Estimates for ideal, clean interfaces

fcc Cu (110) on tetragonal CdSnP2 (110) by ML-r²SCAN+rVV10 (remark: this method failed a lab check: work of separation) => ideal work of separation (W_sep) 1.91 J/m2
ZrSi2-type HfGe2 (010) on cubic Nb3Ge (100) by ML-r²SCAN+rVV10 => ideal work of separation (W_sep) 3.88 J/m2
orthorhombic perovskite NaMgF3 (010) on cubic LaAlO3 (100) by ML-r²SCAN+rVV10 => ideal work of separation (W_sep) 1.86 J/m2
hexagonal AlN (10-10) on trigonal SrZn2P2 (10-11) by ML-r²SCAN+rVV10 => ideal work of separation (W_sep) 1.02 J/m2
trigonal La2O2S (01-11) on trigonal SrZn2As2 (10-11) by ML-r²SCAN+rVV10 => ideal work of separation (W_sep) 1.16 J/m2
AlB2-type ThNi2 (10-11) on cubic ScAl3 (100) by ML-r²SCAN+rVV10 => ideal work of separation (W_sep) 3.21 J/m2
cubic YB12 (110) on fluorite CaF2 (110) by ML-r²SCAN+rVV10 (remark: this method failed a lab check: work of separation) => ideal work of separation (W_sep) 1.23 J/m2
TiSi2 (021) [Cmcm] on cubic Co2MnSi (111) by ML-r²SCAN+rVV10 => ideal work of separation (W_sep) 4.45 J/m2